O7PtY4 in #12, (010) facet; ML-r2SCAN; surface energy 1.39 J/m²
CF2Sc2 in #164, (10-11) facet; ML-r²SCAN+rVV10; surface energy 0.98 J/m²
Te-Si-Ag glass (26 at.% Si and 5 at.% Ag, balance Te); ML-r²SCAN+rVV10 (remark: a learned potential made the glass); formation energy 0.07 eV/atom
AlBa4O8Ta in #65, Al/Ta site exchange, charge: 0; ML-r2SCAN; energy to exchange two nearby atoms 0.75 eV
AlAuO6W in #7; ML-r²SCAN+U; static dielectric constant 18.5
Ac16AsGa8N23 in #3; ML-evGW0; estimated band gap 2.14 eV
FeGdH6Li in #47; ML-r2SCAN; estimated band gap 1.61 eV
SiScAlLaON glass (15.7 at.% Si, 12.2 at.% Sc, 6.5 at.% Al, 3.8 at.% La, 55 at.% O and 6.8 at.% N); ML-r2SCAN (remark: a learned potential made the glass); formation energy -3.07 eV/atom
tin zinc aluminum indium oxide glass (Sn0.44Zn0.3Al0.13In0.13O1.57); ML-r²SCAN+rVV10 (remark: a learned potential made the glass); formation energy -1.90 eV/atom
Cs2HfTe3 in #63, I substitutional on Te; ML-HSE06 (remark: further charges may be stable); transition level above valence band (+1/0) 1.37 eV
GaSrTaON glass (18.2 at.% Ga, 17.7 at.% Sr, 7.3 at.% Ta, 43.7 at.% O and 13.1 at.% N); ML-r2SCAN (remark: a learned potential made the glass); formation energy -2.34 eV/atom
GeSbSe in #17, Sb self-interstitial; ML-HSE06 (remark: further charges may be stable); transition level above valence band (+1/0) 0.96 eV